Machine-learning estimates, not calculations

Task: estimate the estimated r2SCAN+rVV10 result for Cu2HgSiS4 (010) with an YH2 (111) overlayer (remark: this method failed a lab check: work of separation).
Answer: interfacial work of separation 1.42 J/m^2

Task: estimate the estimated r2SCAN+rVV10 result for Fe3Al2Si4 (021) with a TaO2 (101) overlayer.
Answer: interfacial work of separation 2.35 J/m^2

Q: What does estimated r2SCAN+rVV10 give for Pmmn TaNi3(010) on P6/mmm YB2(10-11)?
A: The interfacial work of separation is 4.1 J/m^2.

Q: What does estimated r2SCAN+rVV10 give for Ti3B4 (001) with a V6Si5 (011) overlayer?
A: The interfacial work of separation is 3.61 J/m^2.

Q: What does estimated r2SCAN+rVV10 give for MgWO4 (110) with an YNi2 (110) overlayer (remark: this method failed a lab check: work of separation)?
A: The interfacial work of separation is 2.51 J/m^2.

Q: What does estimated r2SCAN+rVV10 give for Ba3P4 (110) with an AlInAs2 (100) [zincblende (110)] overlayer?
A: The interfacial work of separation is 0.75 J/m^2.

Task: estimate the estimated r2SCAN+rVV10 result for Si (111) with a BiO2 (111) overlayer.
Answer: interfacial work of separation 4.94 J/m^2

Task: estimate the estimated r2SCAN+rVV10 result for Sr4As2O (110) with a Ba2ZnSb2 (110) overlayer.
Answer: interfacial work of separation 0.78 J/m^2

Q: What does estimated r2SCAN+rVV10 give for Pr2O2S (0001) with a HfW2 (111) overlayer (remark: this method failed a lab check: work of separation)?
A: The interfacial work of separation is 1.97 J/m^2.

Q: What does estimated r2SCAN+rVV10 give for a Pd (001)/B-terminated aluminium diboride-structured ScB2 (11−21) stack (remark: this method has passed no lab check, and failed one on pairs that react)?
A: The interfacial work of separation is 4.27 J/m^2.

Q: What does estimated r2SCAN+rVV10 give for HfRu (110) with a LaRh (111) overlayer?
A: The interfacial work of separation is 3.32 J/m^2.

Task: estimate the estimated r2SCAN+rVV10 result for CdGeAs2 (100) with a TbAs (100) overlayer (remark: this method failed a lab check: work of separation).
Answer: interfacial work of separation 0.95 J/m^2

Task: estimate the estimated r2SCAN+rVV10 result for Pnma TiB(001) on P6/mmm ZrB2(10-11).
Answer: interfacial work of separation 3.76 J/m^2

Q: What does estimated r2SCAN+rVV10 give for Pb(111) on Ti-ended Ti3AlC2(0001) (312 MAX structure) (remark: this method has passed no lab check, and failed one on pairs that react)?
A: The interfacial work of separation is 2.69 J/m^2.

Task: estimate the estimated r2SCAN+rVV10 result for a Cu (001)/calcium hexaboride-structured LaB6 (111) stack (remark: this method has passed no lab check, and failed one on pairs that react).
Answer: interfacial work of separation 2.15 J/m^2

Q: What does estimated r2SCAN+rVV10 give for Cu3Ge (001) with a BaMoO3 (100) overlayer?
A: The interfacial work of separation is 1.66 J/m^2.

Q: What does estimated r2SCAN+rVV10 give for CoSi2 (110) with a TaRu (110) overlayer?
A: The interfacial work of separation is 4.4 J/m^2.

Q: What does estimated r2SCAN+rVV10 give for ScAlN2 (100) [wurtzite (11-20)] with an ErMg (110) overlayer (remark: this method failed a lab check: work of separation)?
A: The interfacial work of separation is 2.2 J/m^2.

Task: estimate the estimated r2SCAN+rVV10 result for PdHg (111) with an Ir3Ge7 (100) overlayer.
Answer: interfacial work of separation 2.38 J/m^2

Q: What does estimated r2SCAN+rVV10 give for NdSb (100) with a CuAu3 (100) overlayer?
A: The interfacial work of separation is 1.8 J/m^2.

Task: estimate the estimated r2SCAN+rVV10 result for hexagonal CdSe (10-10) with a BaPd (010) overlayer (remark: this method failed a lab check: work of separation).
Answer: interfacial work of separation 1.41 J/m^2

Q: What does estimated r2SCAN+rVV10 give for Sb2Te3 (0001) with a Co2Al9 (101) overlayer (remark: this method failed a lab check: work of separation)?
A: The interfacial work of separation is 1.11 J/m^2.

Q: What does estimated r2SCAN+rVV10 give for Ba(110) on YAlO3(010) (orthorhombic perovskite structure) (remark: this method failed a lab check: a work of adhesion's change between two substrates)?
A: The interfacial work of separation is 2.26 J/m^2.

Q: What does estimated r2SCAN+rVV10 give for Ti2O (01-11) with a β-Co (100) overlayer?
A: The interfacial work of separation is 4.07 J/m^2.

Q: What does estimated r2SCAN+rVV10 give for V3B2 (100) with a Mo3B2 (201) overlayer?
A: The interfacial work of separation is 5 J/m^2.

Task: estimate the estimated r2SCAN+rVV10 result for CuSe2 (010) with a V2GaC (10-10) overlayer.
Answer: interfacial work of separation 1.38 J/m^2

Q: What does estimated r2SCAN+rVV10 give for a CuPd (110)/W5Si3-structured W5Si3 (101) stack (remark: this method has passed no lab check, and failed one on pairs that react)?
A: The interfacial work of separation is 3.89 J/m^2.

Task: estimate the estimated r2SCAN+rVV10 result for P (010) with a ZrOS (110) overlayer.
Answer: interfacial work of separation 0.3 J/m^2

Q: What does estimated r2SCAN+rVV10 give for Pm-3m TbHg(110) on R-3 Mo3Te4(10-11)?
A: The interfacial work of separation is 1.71 J/m^2.

Task: estimate the estimated r2SCAN+rVV10 result for Fm-3m TiN(100) on P21/m TaSe3(001).
Answer: interfacial work of separation 1.01 J/m^2

Task: estimate the estimated r2SCAN+rVV10 result for V3B4 (001) with a FeRh (100) overlayer.
Answer: interfacial work of separation 6.86 J/m^2

Task: estimate the estimated r2SCAN+rVV10 result for Nb5N6 (0001) with a Ru (0001) overlayer.
Answer: interfacial work of separation 2.63 J/m^2